According to ML-r2SCAN, Al₂O₃ with a Ta₃Ba overlayer (remark: a learned potential made the glass) has a unrelaxed work of separation of 1.88 J/m².
At the ML-r2SCAN level, ZrO₂ with a Cd₃Ti overlayer (remark: a learned potential made the glass) shows a unrelaxed work of separation of 1.64 J/m².
At the ML-r2SCAN level, HfO₂ with a crystalline W₃Os overlayer (remark: a learned potential made the glass) shows a unrelaxed work of separation of 2.97 J/m².
According to ML-r2SCAN, HfO₂ with a LuZr overlayer, interfacial oxygen 7 nm⁻² (remark: a learned potential made the glass) has a unrelaxed work of separation of 3.66 J/m².
According to ML-r2SCAN, ZrO₂ with a Mo₃Sr overlayer (remark: a learned potential made the glass) has a unrelaxed work of separation of 2.69 J/m².
At the ML-r2SCAN level, Al₂O₃ with a Cd₃Ta overlayer, interfacial oxygen 2 nm⁻² (remark: a learned potential made the glass) shows a unrelaxed work of separation of 1.63 J/m².
At the ML-r2SCAN level, HfSiO₄ with a crystalline Cu₃TaN₄ overlayer (remark: a learned potential made the glass) shows a unrelaxed work of separation of 1.33 J/m².
At the ML-r2SCAN level, In on amorphous Al2O3 (remark: a learned potential made the glass) shows a unrelaxed work of separation of 0.38 J/m².
At the ML-r2SCAN level, CdTc on amorphous ZrO2 (remark: a learned potential made the glass) shows a unrelaxed work of separation of 0.69 J/m².
According to ML-r2SCAN, HfO₂ with a crystalline Mo₃WN₄ overlayer, interfacial oxygen 7 nm⁻² (remark: a learned potential made the glass) has a unrelaxed work of separation of 3.59 J/m².
At the ML-r2SCAN level, SiO₂ with a CaMg overlayer (remark: a learned potential made the glass) shows a unrelaxed work of separation of 2.52 J/m².
At the ML-r2SCAN level, crystalline NbZrN2 on amorphous HfO2 with 7 O/nm² between them (remark: a learned potential made the glass) shows a unrelaxed work of separation of 4.44 J/m².
At the ML-r2SCAN level, ZrO₂ with a Sb₃Au overlayer, interfacial oxygen 7 nm⁻² (remark: a learned potential made the glass) shows a unrelaxed work of separation of 2.53 J/m².
At the ML-r2SCAN level, HfSiO₄ with a Nb₃La overlayer, interfacial oxygen 2 nm⁻² (remark: a learned potential made the glass) shows a unrelaxed work of separation of 2.14 J/m².
At the ML-r2SCAN level, WN on amorphous ZrO2 (remark: a learned potential made the glass) shows a unrelaxed work of separation of 2.54 J/m².
According to ML-r2SCAN, SiO₂ with a largely disordered TiTl overlayer (remark: a learned potential made the glass) has a unrelaxed work of separation of 0.77 J/m².